Within ML-DFT-PBEsol, the (100) face of AuTa4S8 (F-43m, no. 216) is found to have a workfunction of 5.00 eV.
The (100) face of Ti4V3Ni5 (Amm2, no. 38) was studied in ML-DFT-r2SCAN, where its workfunction equals 4.03 eV.